1. amorphous Al63Ti28Ga9 oxide: ML-r²SCAN+rVV10 (remark: a learned potential made the glass) mean cationic coordination number ⟨CN⟩ 4.91
2. BaSc2O4 (space group R32), interstitial H, in the growth that favours it most: ML-r²SCAN with HSE06 band edges (remark: further charges may be stable) defect formation energy ΔHD,q (q = +1, EF = EV) -1.67 eV
3. SrSe3 (space group Pc, monoclinic), at 300 kelvin: ML-r²SCAN+rVV10 percentage of lattice thermal conductivity from wave-like tunnelling 29.1
4. Ta6Co13Si12Au6O3 (space group P4/mmm, tetragonal): ML-DFT-r2SCAN maximum local moment m_max 0.85 μ_B